Neural-network predictions for real and hypothetical materials (not calculations):

ML-r²SCAN+rVV10 predicts that ZnIn2Te4 [I-4] has an isotope-pure κ<sub>ph</sub> at T = 300 K, averaged over directions (BTE, r2SCAN) of 4 W m-1 K-1.